Output of a DFT surrogate for known or invented materials (not simulated directly):

With ML-DFT (r2SCAN), we obtain for CrNi3Pd in I41/amd, #141 a bare plasma frequency ωpl of 3.44 eV. With ML-DFT (r2SCAN), we obtain for GaHfN2 in R-3m, #166 a bulk modulus of 200 GPa. Calculations on a neutral Zn vacancy in ordered Zn2InTe1.5Se1.5Pt3 in P21/c, #14 (Zn-rich) with ML-r2SCAN+rVV10 yield a ΔEf of 1.96 eV. With ML-r2SCAN+rVV10, we obtain for gallium-germanium-selenium glass (7 at.% Ga, 34 at.% Ge and 59 at.% Se) (remark: a learned potential made the glass) a formation energy E_f of -0.25 eV atom⁻¹. Calculations on Ba/Ta-doped HfO2 glass (16 cation % Ba and 7 cation % Ta) with ML-r2SCAN+rVV10 (remark: a learned potential made the glass) yield a volumetric mass density of 8.51 g/cm³. Calculations on CaMo3C3 in I4132, #214 with ML-DFT (r2SCAN) yield a bulk modulus of 209 GPa. With ML-r2SCAN+rVV10, we obtain for La8Cu2TeAs8O3 in C2/m, #12 an enthalpy of formation of -1.95 eV atom⁻¹. With ML-DFT (r2SCAN), we obtain for the (1 1 0) Ba7Zn2Ag8Pd4 surface in I4mm, #107 a surface energy per unit area of 0.57 J m-2. Calculations on Sc4SnO8 in C2/m, #12 with ML-DFT (r2SCAN) yield an optical dielectric constant of 3.93. With ML-HSEsol, we obtain for Cs4CuBi2Cl12 in P4/mmm an estimated band gap of 1.72 eV. Calculations on La2YHfN4 in P2/m, #10 with ML-DFT (r2SCAN) yield a shear modulus of elasticity of 110 GPa. Calculations on Cs6PdI4 in R-3c, #167 with ML-r2SCAN+rVV10 yield a bulk modulus of 10.8 GPa. Calculations on a Ge dopant on a P site in MgP2 in P43212, #96 with ML-r2SCAN with HSE06 band edges (remark: further charges may be stable) yield a charge-state transition level (0/-) referenced to the VBM of 1.18 eV. With ML-r2SCAN+rVV10, we obtain for Mg-doped SnO2 glass (17 cation % Mg) (remark: a learned potential made the glass) a formation energy E_f of -1.90 eV atom⁻¹. With ML-r2SCAN with HSE06 band edges, we obtain for a Zn vacancy in ordered Hg0.25Zn0.75Te in P-43m, #215 (under the most favorable growth conditions for the defect) (remark: further charges may be stable) a ΔHf (EF = E_VBM + Eg/2) of 0.49 eV. With ML-r2SCAN+rVV10, we obtain for Ta-Ge-Hf-O glass (cation ratio Ta:Ge:Hf = 66:18:16) (remark: a learned potential made the glass) a volumetric mass density of 7.17 g/cm³. With ML-r2SCAN+rVV10 with HSE06 band edges, we obtain for I41md NbAs(001) on Pmn21 Te2SO7(010) (remark: this method failed a lab check) an electron barrier height of 2.30 eV. With ML-DFT (r2SCAN), we obtain for GaTaO4 in Pna21 a static k value of 32.5. Calculations on Nb(110) on an YOF(0001) substrate with ML-r2SCAN+rVV10 with HSE06 band edges yield an electron barrier height of 2.28 eV. Calculations on amorphous Sb31Ga12Te57 with ML-r2SCAN+D3 (remark: a learned potential made the glass) yield an energy of formation of -0.07 eV atom⁻¹. With ML-DFT (r2SCAN), we obtain for Nb4CoNi in P4/mcc an estimated band gap of 0.00 eV. Calculations on TiAl(101) on a SnO2(100) substrate with ML-r2SCAN+rVV10 with HSE06 band edges yield an electron barrier height of -0.57 eV. Calculations on Ce2Ru2Pb in Cmmm, #65 with ML-DFT (r2SCAN) yield a bulk modulus of 91 GPa. With ML-r2SCAN+rVV10 with HSE06 band edges, we obtain for NiTe2/monolayer SnS (remark: this method failed a lab check) an electron barrier height of 1.24 eV.